Machine-learning estimates, not calculations

1. baddeleyite-type hafnia, defect pair of a Si substitutional on Hf and a Sc substitutional on Hf: ML-estimated HSE06 hybrid DFT pairing energy for (Sc_Hf-Si_Hf)[+1] formed from Sc_Hf[0] + Si_Hf[+1] (positive = bound) 0.48 eV